Machine-learning estimates for known or invented materials (not simulated directly):

Compound & Theory & Remark & Formation energy [eV/atom] \\
\hline
a-Se-Sb-Si (16 at.% Sb and 16 at.% Si, balance Se) & ML-r2SCAN+D3 & a learned potential made the glass & -0.3 \\
amorphous silicon lanthanum titanium oxide (La/(Si+La+Ti) = 0.35, Ti/(Si+La+Ti) = 0.17) & ML-DFT (r2SCAN) & a learned potential made the glass & -3.3 \\
amorphous As14Ge11S75 & ML-r2SCAN+D3 & a learned potential made the glass & -0.1 \\
a-SiAlTiON (20.5 at.% Si, 15.8 at.% Al, 3.2 at.% Ti, 39.3 at.% O and 21.2 at.% N) & ML-DFT (r2SCAN) & a learned potential made the glass & -2.3 \\
amorphous Sb23Ga33Ge9Te18Se17 & ML-r2SCAN+D3 & a learned potential made the glass & -0.2 \\
a-SiLaTiON (22.8 at.% Si, 12.3 at.% La, 1.1 at.% Ti, 59.4 at.% O and 4.5 at.% N) & ML-DFT (r2SCAN) & a learned potential made the glass & -3.1 \\
a-S-As-Sn (17 at.% As and 13 at.% Sn, balance S) & ML-r2SCAN+D3 & a learned potential made the glass & -0.1 \\
amorphous silicon scandium yttrium oxide (Sc/(Si+Sc+Y) = 0.41, Y/(Si+Sc+Y) = 0.1) & ML-DFT (r2SCAN) & a learned potential made the glass & -3.3 \\
a-Te-Si (14 at.% Si, balance Te) & ML-r2SCAN+D3 & a learned potential made the glass & 0.1 \\
amorphous silicon lanthanum strontium oxide (La/(Si+La+Sr) = 0.25, Sr/(Si+La+Sr) = 0.2) & ML-DFT (r2SCAN) & a learned potential made the glass & -3.2 \\
amorphous Mg54Al39Pd7 oxide & ML-DFT (r2SCAN) & a learned potential made the glass & -2.8 \\
amorphous scandium tantalum silicon oxide (Ta/(Sc+Ta+Si) = 0.31, Si/(Sc+Ta+Si) = 0.16) & ML-DFT (r2SCAN) & a learned potential made the glass & -3.3 \\
amorphous silicon lanthanum magnesium oxide (La/(Si+La+Mg) = 0.32, Mg/(Si+La+Mg) = 0.13) & ML-DFT (r2SCAN) & a learned potential made the glass & -3.2 \\
a-Ge-As-Te-Se (27 at.% As, 26 at.% Te and 6 at.% Se, balance Ge) & ML-r2SCAN+D3 & a learned potential made the glass & 0.1 \\
amorphous Ge25Si22Ga6S39Se8 & ML-r2SCAN+D3 & a learned potential made the glass & -0.3 \\
amorphous lanthanum silicon tantalum oxide (Si/(La+Si+Ta) = 0.3, Ta/(La+Si+Ta) = 0.14) & ML-DFT (r2SCAN) & a learned potential made the glass & -3.4 \\
amorphous Si51Al49 oxynitride with 27% N & ML-DFT (r2SCAN) & a learned potential made the glass & -2.4 \\
amorphous Sb69Sc21Al10 oxide & ML-DFT (r2SCAN) & a learned potential made the glass & -2.2 \\
amorphous magnesium aluminum silicon titanium oxide (Al/(Mg+Al+Si+Ti) = 0.33, Si/(Mg+Al+Si+Ti) = 0.2, Ti/(Mg+Al+Si+Ti) = 0.05) & ML-DFT (r2SCAN) & a learned potential made the glass & -3.0 \\
a-SiLaON (29 at.% Si, 9.7 at.% La, 39.3 at.% O and 22.1 at.% N) & ML-DFT (r2SCAN) & a learned potential made the glass & -2.4 \\
amorphous S68Mg17Y15 oxynitride with 6% N & ML-DFT (r2SCAN) & a learned potential made the glass & -2.4 \\
a-SiAlLaON (23.2 at.% Si, 11.6 at.% Al, 2.6 at.% La, 52.6 at.% O and 10 at.% N) & ML-DFT (r2SCAN) & a learned potential made the glass & -2.7 \\
amorphous aluminum silicon yttrium oxide (Si/(Al+Si+Y) = 0.39, Y/(Al+Si+Y) = 0.1) & ML-DFT (r2SCAN) & a learned potential made the glass & -3.1 \\
amorphous titanium silicon magnesium oxide (Si/(Ti+Si+Mg) = 0.35, Mg/(Ti+Si+Mg) = 0.09) & ML-DFT (r2SCAN) & a learned potential made the glass & -2.9 \\
a-SiMgON (25.1 at.% Si, 15.4 at.% Mg, 47 at.% O and 12.5 at.% N) & ML-DFT (r2SCAN) & a learned potential made the glass & -2.5 \\
a-Te-Sb (42 at.% Sb, balance Te) & ML-r2SCAN+D3 & a learned potential made the glass & 0.0 \\
amorphous silicon scandium oxide (Sc/(Si+Sc) = 0.48) & ML-DFT (r2SCAN) & a learned potential made the glass & -3.3 \\
amorphous lanthanum aluminum silicon oxide (Al/(La+Al+Si) = 0.35, Si/(La+Al+Si) = 0.14) & ML-DFT (r2SCAN) & a learned potential made the glass & -3.4 \\
amorphous aluminum silicon scandium oxide (Si/(Al+Si+Sc) = 0.38, Sc/(Al+Si+Sc) = 0.15) & ML-DFT (r2SCAN) & a learned potential made the glass & -3.1 \\
a-S-Se-As (30 at.% Se and 18 at.% As, balance S) & ML-r2SCAN+D3 & a learned potential made the glass & 0.0 \\
amorphous aluminum silicon lanthanum oxide (Si/(Al+Si+La) = 0.39, La/(Al+Si+La) = 0.05) & ML-DFT (r2SCAN) & a learned potential made the glass & -3.1 \\
a-Te-S-Ga (40 at.% S and 5 at.% Ga, balance Te) & ML-r2SCAN+D3 & a learned potential made the glass & 0.0 \\